Values estimated by a neural network for materials that may not exist (not first-principles results).

At the ML-DFT (r2SCAN) level, Ca3La3RbRhZn3 (P63/mmc, #194) shows a G-modulus of 10.7 GPa. At the ML-DFT (r2SCAN) level, Ga12IrY4 (Im-3m, #229) shows a G-modulus of 59 GPa. According to ML-DFT (r2SCAN), La2Pd2Sn (Cmmm, #65) has a G-modulus of 24.8 GPa. At the ML-r2SCAN+rVV10 level, Ag2O3S (P21/c, #14) shows a G-modulus of 13.1 GPa. According to ML-DFT (r2SCAN), AuPtSr4 (P4/mmm, #123) has a G-modulus of 13.8 GPa. According to ML-r2SCAN+rVV10, AuGaTe2 (P-4m2, #115) has a G-modulus of 17.2 GPa. At the ML-DFT (r2SCAN) level, Al3Pd12Zr (Amm2, #38) shows a G-modulus of 58 GPa. At the ML-r2SCAN+rVV10 level, CoSb16Si16Te47 (P1, #1) shows a G-modulus of 14.7 GPa. At the ML-DFT (r2SCAN) level, As2Mo5Si (I4/mcm, #140) shows a G-modulus of 88 GPa. At the ML-r2SCAN+rVV10 level, Bi3HfO9Ta (R3c, #161) shows a G-modulus of 50 GPa. At the ML-DFT (r2SCAN) level, Na2Mn2C12O12·2H2O (P21/c, #14) shows a G-modulus of 17.8 GPa. According to ML-DFT (r2SCAN), Cu3IrLa4 (Im-3m, #229) has a G-modulus of 20.5 GPa.